Machine-learning estimates, not calculations

ML-estimated r2SCAN+rVV10 run on PdGe(011) [Pnma] covered by YSi2(11-20) [P6/mmm] finished: work of separation = 1.64 J m-2
ML-estimated r2SCAN+rVV10 run on I4/mmm Mn2Au(110) on Pm-3m HoRh(110) finished: work of separation = 2.6 J m-2
ML-estimated r2SCAN+rVV10 run on Cs2O(0001) [R-3m] covered by Cs2PbCl6(111) [Fm-3m] finished: work of separation = 0.58 J m-2
ML-estimated r2SCAN+rVV10 run on Sr3P2O8(0001) [R-3m] covered by TaSi2(0001) [P6_422] (remark: this method failed a lab check: work of separation) finished: work of separation = 0.78 J m-2
ML-estimated r2SCAN+rVV10 run on P-31m Ta2N(0001) on Pm-3m Sc3InN(110) finished: work of separation = 3.24 J m-2
ML-estimated r2SCAN+rVV10 run on Fm-3m RbCl(100) on I-42d AgInTe2(001) finished: work of separation = 0.21 J m-2
ML-estimated r2SCAN+rVV10 run on Fm-3m Au(100) on F-43m BeS(110) (remark: this method failed a lab check: work of separation) finished: work of separation = 0.75 J m-2
ML-estimated r2SCAN+rVV10 run on BaZnOS(011) [Cmcm] covered by ZrGe(001) [Pnma] (remark: this method failed a lab check: work of separation) finished: work of separation = 1.4 J m-2
ML-estimated r2SCAN+rVV10 run on CoAl(110) bonded to rutile-structured GeO2(101) (remark: this method failed a lab check: a work of adhesion's change between two substrates) finished: work of separation = 2.29 J m-2
ML-estimated r2SCAN+rVV10 run on Fddd TiSi2(111) on Immm CsO(010) (remark: this method failed a lab check: work of separation) finished: work of separation = 1.1 J m-2
ML-estimated r2SCAN+rVV10 run on TiSi(210) [Pnma] covered by TiGe2(111) [Fddd] finished: work of separation = 2.49 J m-2
ML-estimated r2SCAN+rVV10 run on NbIr(110) [P4/mmm] covered by TmAu(100) [Pm-3m] finished: work of separation = 3.61 J m-2
ML-estimated r2SCAN+rVV10 run on P6222 TaGe2(0001) on Fm-3m YH2(111) finished: work of separation = 2.38 J m-2
ML-estimated r2SCAN+rVV10 run on CoGa(111) [Pm-3m] covered by Mo2C(101) [Pbcn] finished: work of separation = 4.76 J m-2
ML-estimated r2SCAN+rVV10 run on Ga2O3(0001) [R-3c] covered by BaAg5(0001) [P6/mmm] (remark: this method failed a lab check: work of separation) finished: work of separation = 1.73 J m-2
ML-estimated r2SCAN+rVV10 run on MnGa(001) [P4/mmm] covered by ZrGe(001) [Pnma] finished: work of separation = 2.88 J m-2
ML-estimated r2SCAN+rVV10 run on Y(0001) bonded to Mg-terminated KMgF3(001) (remark: this method failed a lab check: a work of adhesion's change between two substrates) finished: work of separation = 0.64 J m-2
ML-estimated r2SCAN+rVV10 run on SrMg2Bi2(0001) [P-3m1] covered by LuPd(110) [Pm-3m] (remark: this method failed a lab check: work of separation) finished: work of separation = 1.38 J m-2
ML-estimated r2SCAN+rVV10 run on Hf2Si(211) [I4/mcm] covered by Ru(10-11) [P6_3/mmc] finished: work of separation = 5.23 J m-2
ML-estimated r2SCAN+rVV10 run on LaZn5(0001) [P6/mmm] covered by ThNi2(10-10) [P6/mmm] finished: work of separation = 3.71 J m-2
ML-estimated r2SCAN+rVV10 run on Ag3PS4(010) [Pmn2_1] covered by RbN3(100) [I4/mcm] finished: work of separation = 0.4 J m-2
ML-estimated r2SCAN+rVV10 run on Fm-3m PaAs(100) on P6/mmm NbB2(0001) finished: work of separation = 3.4 J m-2
ML-estimated r2SCAN+rVV10 run on AlGaN2(110) [Pmc2_1] [wurtzite (10-10)] covered by Cu(111) [Fm-3m] (remark: this method failed a lab check: work of separation) finished: work of separation = 2 J m-2
ML-estimated r2SCAN+rVV10 run on CaZn2As2(0001) [P-3m1] covered by Cr3C2(001) [Pnma] (remark: this method failed a lab check: work of separation) finished: work of separation = 2.21 J m-2
ML-estimated r2SCAN+rVV10 run on SrS(100) [Fm-3m] covered by LiPd(10-10) [P-6m2] (remark: this method failed a lab check: work of separation) finished: work of separation = 1.23 J m-2
ML-estimated r2SCAN+rVV10 run on YSi2(10-11) [P6/mmm] covered by NbO(100) [Pm-3m] finished: work of separation = 2.39 J m-2
ML-estimated r2SCAN+rVV10 run on P6/mmm YSi2(11-20) on I4/mmm Pt2Si(100) finished: work of separation = 2.45 J m-2
ML-estimated r2SCAN+rVV10 run on HfO2(111) [Fm-3m] covered by MoO2(010) [P2_1/c] (remark: this method failed a lab check: work of separation) finished: work of separation = 1.55 J m-2
ML-estimated r2SCAN+rVV10 run on CuAu(001) [P4/mmm] covered by LaZn(110) [Pm-3m] finished: work of separation = 2.88 J m-2
ML-estimated r2SCAN+rVV10 run on Pr2O3(0001) [P-3m1] covered by RhTe(10-11) [P6_3/mmc] (remark: this method failed a lab check: work of separation) finished: work of separation = 1.08 J m-2
ML-estimated r2SCAN+rVV10 run on Y2GeO5(10-1) [C2/c] covered by KBr(100) [Fm-3m] finished: work of separation = 0.7 J m-2
ML-estimated r2SCAN+rVV10 run on YSi2(11-20) [P6/mmm] covered by YGa2(10-11) [P6/mmm] finished: work of separation = 1.59 J m-2